{"formula": "YNi₃GeTe₇", "sg": "#12", "xc": "ML-r2SCAN meta-GGA", "width of the hyperbolic region [eV]": 0.00}